Surrogate-model predictions

compound  space group  system  functional  remark  result
zincblende Si0.5Ge0.5  F-43m  (C_Si–Se_Ge) defect complex, modeled as an ordered alloy  ML-estimated HSE  -  pairing energy for neutral defects (isolated defects minus complex) 0.77 eV
corundum (aluminum oxide)  -  (Hf_Al–Na_i) defect complex  ML-estimated HSE  -  pairing energy for (Hf_Al-Na_i) (q = -2) formed from Hf_Al (q = -1) + Na_i (q = -1) (isolated defects minus complex) 1.78 eV
hexagonal gallium nitride  -  (Ta_Ga–Cu_i) defect complex  ML-predicted HSE  -  pairing energy for (Ta_Ga-Cu_i) (q = +1) formed from Ta_Ga (q = 0) + Cu_i (q = +1) (isolated defects minus complex) 1.03 eV
tungstenite (tungsten disulfide)  P63/mmc  (Ti_W–O_i) defect complex  surrogate HSE  shallow levels aren't counted  Ec − ε(−1/−2) 0.71 eV